ML-r2SCAN predicts that MoYAs₃Si₂ [Cm, monoclinic] has a bulk elastic modulus of 98 GPa.

ML-r2SCAN gives ordered In₀.₇₅Al₁.₂₅O₃ [Ia3̄d, cubic] (at T = 300 K) a lattice thermal conductivity κ_pure of isotopically pure material of 3.5 W/mK.

ML-r2SCAN+rVV10 with HSE06 band edges gives a Ti₂AlC (0001) (P6₃/mmc)/barium orthoplumbate (001) (I4/mmm) Schottky contact (remark: this method failed a lab check) a Schottky barrier Φ_n of -0.18 eV.

ML-r2SCAN predicts that a-SiBLaOx (Si:B:La = 73:18:9) (remark: a learned potential made the glass) has a total dielectric constant (electronic + ionic) of 5.05.

ML-r2SCAN+rVV10 gives MoHgN₂ [P6₃/mmc, hexagonal] a formation energy per atom of -0.21 eV/atom.

ML-r2SCAN+rVV10 gives bilayer Nb3SiTe6 (remark: this method failed a lab check) a work of separation W_sep of 0.360 J m-2.

ML-r2SCAN predicts that H4ICl3O16 [I41/a] (at 300 K) has a lattice thermal conductivity κ_pure of isotopically pure material of 1.02 W/mK.

ML-r2SCAN+rVV10 with HSE06 band edges gives the antimony (0001)–single-layer germanium monosulfide interface (remark: this method failed a lab check) a Schottky barrier Φ_n of 1.16 eV.

ML-r2SCAN+rVV10 with HSE06 band edges predicts that the rhodium (100)–single-layer gallium selenide interface (remark: this method failed a lab check) has a Schottky barrier Φ_n of 1.09 eV.

ML-r2SCAN with hybrid band edges predicts that amorphous Si2Lu2O7 on monolayer MoTe2 (remark: a learned potential made the glass; this method failed a lab check) has a conduction-band offset (Si₂Lu₂O₇ minus MoTe₂) of 2.17 eV.

ML-r2SCAN+rVV10 with HSE06 band edges gives a palladium (111) (Fm3̄m)/bismuth germanate (110) (I4̄3d) Schottky contact (remark: this method failed a lab check) a Schottky barrier Φ_n of 2.39 eV.

ML-r2SCAN+rVV10 with HSE06 band edges predicts that a Cu₂SnTe₃ (010) (Imm2)/4H silicon carbide (101̄0) Schottky contact (remark: this method failed a lab check) has a Schottky barrier Φ_n of 1.65 eV.